# Learned estimates of DFT results for real and hypothetical materials

Calculations on the mercury beryllium oxide HgBeO2 (space group Pna21) with ML-r2SCAN meta-GGA yield an elastic modulus c33 of 221 GPa.
Calculations on the U-Au-Sn compound U3Au3Sn4 (space group I-43d) with ML-r2SCAN meta-GGA yield an elastic modulus c33 of 135 GPa.
With ML-r2SCAN+rVV10, we obtain for ScSiTe3 (space group P-31m) an elastic modulus c33 of 26 GPa.
Calculations on Ti7H14FN10O6Sm (space group P-1) with ML-r2SCAN+rVV10 yield an elastic modulus c33 of 92 GPa.